Surrogate-model predictions

Task: estimate the ML-predicted HSE result for interstitial F adjacent to interstitial vanadium in monoclinic hafnium(IV) oxide.
Answer: association energy (neutral defects, positive if bound) 3.3 eV

Q: What does estimated r2SCAN give for interstitially diffusing Mn in the +1 charge state in MgO (rock-salt)?
A: The hopping barrier for long-range diffusion is 0.43 eV.

Q: What does ML-HSE06 give for Re occupying one Mo site immediately neighbouring a single Li atom replacing Mo in 2H-MoS2 (P63/mmc) (remark: shallow levels aren't counted)?
A: The ε(0/-1) above the valence band maximum is 0.26 eV.

Task: estimate the estimated HSE06 result for Fe replacing a Ga atom next to Si replacing a Ga atom in monoclinic Ga2O3.
Answer: binding energy when E_F lies at mid-gap 0.02 eV

Q: What does ML-estimated HSE06 give for Be on C's site next to Cr on C's site in C (Fd-3m)?
A: The fixed-charge binding energy for Be_C(0) + Cr_C(+1) → Be_C–Cr_C(+1) is 5.34 eV.

Q: What does ML-estimated HSE06 give for the Si_Sb substitutional defect and one Zr atom in place of a host Ga atom side by side in zinc-blende GaSb?
A: The binding energy with pair and constituents neutral is 1.12 eV.

Q: What does ML-HSE06 give for an Al_Zn substitution paired with substitutional boron on the zinc sublattice in wurtzite ZnO (P63mc)?
A: The binding energy (positive if they attract) (between neutral defects) is -0.49 eV.

Q: What does ML-estimated HSE06 give for a single Sc atom replacing Ga in the first coordination shell of one C atom in an interstitial position in zinc-blende GaAs?
A: The energy gain upon Sc_Ga(0) + C_i(+2) → Sc_Ga–C_i(+2) is 0.34 eV.

Q: What does surrogate HSE06 give for a complex of substitutional fluorine on the oxygen sublattice and lanthanum substituting for gallium in InGaZnO4 (P2/m) (an ordered alloy) (remark: shallow levels aren't counted)?
A: The ε(+2/+1) measured down from the conduction band edge is 2.94 eV.

Task: estimate the ML-predicted HSE06 result for a Ti dopant on a Zr site next to vanadium at an interstitial site in monoclinic zirconium oxide (P2₁/c) (remark: shallow levels aren't counted).
Answer: (0/+1) defect level above the top of the valence band 3.5 eV

Q: What does ML-estimated HSE06 give for the H_i defect with one Ni atom in an interstitial position as its nearest neighbour in wurtzite GaN?
A: The binding energy (positive if they attract) (H_i(+1) + Ni_i(+1) → H_i–Ni_i(+2)) is -0.34 eV.

Q: What does estimated HSE06 give for F migration by the vacancy mechanism in TiO2 (P42/mnm) (rutile, on O's site, paired with a vacancy of O, charge +1)?
A: The hopping barrier for long-range diffusion is 1.89 eV.

Task: estimate the ML-estimated HSE06 result for germanium in place of one yttrium atom next to a strontium atom occupying an yttrium site in bixbyite Y2O3.
Answer: binding energy of the neutral pair 4.23 eV

Task: estimate the ML-estimated HSE06 result for a single Mg atom replacing In immediately neighbouring a single O interstitial in bixbyite In2O3 (Ia-3).
Answer: neutral complex dissociation energy 1.4 eV

Q: What does ML-predicted HSE06 give for Sn(Ca) diffusing via V(Ca) [0] in CaF2 (Fm-3m) (fluorite-type)?
A: The activation energy for migration is 2.48 eV.

Task: estimate the ML-estimated r2SCAN result for the Ta interstitial [+4] in La2O3 (hexagonal).
Answer: migration enthalpy 1.8 eV

Q: What does ML-HSE06 give for a Si vacancy next to an extra, interstitial F atom in α-quartz SiO2?
A: The binding energy (positive if they attract) (Fermi level at the valence band's top) is 2.89 eV.

Q: What does ML-predicted HSE06 give for I substituting for P directly beside O substituting for P in cubic InP (F-43m) (remark: shallow levels aren't counted)?
A: The energy of the +1/0 transition below the conduction band bottom is 0.03 eV.

Task: estimate the surrogate HSE06 result for Li occupying one Al site paired with the Ca_Al substitutional defect at nearest-neighbour distance in α-Al2O3 (R-3c) (remark: shallow levels aren't counted).
Answer: +2/+1 level relative to the VBM 0.4 eV

Task: estimate the ML-HSE06 result for phosphorus on the germanium site paired with a Be_i interstitial in diamond-cubic Ge (Fd-3m).
Answer: energy lowering upon pairing, P_Ge(+1) + Be_i(0) → P_Ge–Be_i(+1) 0.46 eV

Q: What does ML-predicted HSE06 give for Si_O–V_O pair in charge state -2 in rhombohedral LiTaO3?
A: The migration barrier is 3.84 eV.

Q: What does estimated HSE06 give for a single B vacancy adjacent to Sc substituting for B in zinc-blende BAs (remark: shallow levels aren't counted)?
A: The transition level above valence band (-1/-2) is 1.24 eV.

Q: What does estimated HSE06 give for a nearest-neighbor pair of a V_Si vacancy and Nb in place of one Hf atom in hafnon, HfSiO4?
A: The reaction energy gain for Nb_Hf(-1) + v_Si(-4) → Nb_Hf–v_Si(-5) is -1.01 eV.

Q: What does ML-predicted HSE06 give for an interstitial Fe atom next to a vacancy on the Te sublattice in zinc-blende CdTe?
A: The complex binding energy for total charge 0 is 0.65 eV.

Q: What does ML-predicted HSE06 give for N on the O sublattice next to an extra C atom between lattice sites in litharge-type SnO?
A: The neutral complex dissociation energy is 1.79 eV.

Q: What does ML-HSE06 give for a hydrogen interstitial paired with interstitial potassium in zinc-blende ZnSe?
A: The complex binding energy, H_i(+1) + K_i(+1) → H_i–K_i(+2) is -0.22 eV.

Q: What does estimated HSE06 give for a nearest-neighbor pair of Zr replacing an In atom and Fe replacing a Ga atom in In0.5Ga0.5As, with In and Ga in alternate (001) planes (the real alloy is mostly random)?
A: The stabilization energy of the pair in Fe_Ga(0) + Zr_In(+1) → Fe_Ga–Zr_In(+1) is 0.1 eV.

Q: What does ML-predicted HSE06 give for silver replacing a carbon atom paired with fluorine replacing a carbon atom in 4H-SiC (P63mc)?
A: The defect-pair binding energy for Ag_C(0) + F_C(+3) → Ag_C–F_C(+3) is 1.49 eV.

Task: estimate the ML-predicted HSE06 result for N atom at an interstitial site carrying total charge 0 in Si (Fd-3m) (diamond-cubic).
Answer: migration enthalpy 1.08 eV

Q: What does ML-estimated r2SCAN give for vacancy-mediated Fe_Zn (V_Zn partner) with charge -3 in zinc-blende ZnTe?
A: The migration barrier is 1.23 eV.

Task: estimate the estimated HSE06 result for interstitial Se atoms carrying total charge 0 in Y3Al5O12 (garnet).
Answer: migration barrier 0.8 eV

Task: estimate the ML-HSE06 result for a complex of F at an O site and K at a Ge site in quartz-type GeO2.
Answer: energy gain upon F_O(+1) + K_Ge(-3) → F_O–K_Ge(-2) 3.91 eV